Predictions of a model fitted to DFT for real and hypothetical materials (not calculations)

| compound | symmetry | theory | result |
|---|---|---|---|
| Ta2InIr intermetallic | I4/mmm, No. 139 | ML-DFT-r2SCAN | interband ε2 (0.5 eV) 42.6 |
| gallium titanium oxide GaTi2O5 | Pbam, No. 55 | ML-r2SCAN+U | electron mass (along c) 2.00 m_e |
| C8H11ClBi4Se | P-1, No. 2 | ML-r2SCAN+rVV10 shifted to the HSE06 gap | birefringence at long wavelengths 0.269 |
| Pm-3m barium zirconate (100)/I-42m Zr3GeO8(101) heterointerface | - | ML-r2SCAN+rVV10 with HSE06 band edges | conduction offset (film less substrate) -0.69 eV |